Machine-learning estimates, not calculations

With ML-estimated r2SCAN+rVV10, we obtain for rhombohedral Ti5Al2C3 (0001) deposited on zircon-type thorium silicate (110) (remark: this method failed a lab check: work of separation) a work of separation of 2.26 J/m².
Calculations on tetragonal bismuth oxyfluoride (001) deposited on tetragonal barium orthoplumbate (001) with ML-estimated r2SCAN+rVV10 yield a work of separation of 0.67 J/m².
With ML-estimated r2SCAN+rVV10, we obtain for β-Co (100) deposited on trigonal barium antimonate (10-11) (remark: this method failed a lab check: work of separation) a work of separation of 1.8 J/m².
With ML-estimated r2SCAN+rVV10, we obtain for cubic lead fluoride (110) deposited on tetragonal cadmium tin arsenide (100) a work of separation of 0.24 J/m².
With ML-estimated r2SCAN+rVV10, we obtain for anti-ThCr2Si2-type Gd2BiO2 (001) deposited on hexagonal Nb3Te4 (10-10) a work of separation of 1.75 J/m².
With ML-estimated r2SCAN+rVV10, we obtain for γ-Ni (100) deposited on rhombohedral calcium hexafluoroplatinate (01-12) (remark: this method failed a lab check: work of separation) a work of separation of 1.03 J/m².
With ML-estimated r2SCAN+rVV10, we obtain for L12 trinickel silicide (100) deposited on tetragonal CoPt (001) a work of separation of 4.5 J/m².
Calculations on A15 Nb3Te (111) deposited on trigonal Co2AlSi2 (0001) with ML-estimated r2SCAN+rVV10 yield a work of separation of 3.74 J/m².